Neural-network predictions (not calculations).

Calculations on tetragonal SrNiZr (space group P4/nmm) with ML-DFT (r2SCAN) yield a DOS at the Fermi level of 0.83 per eV per atom.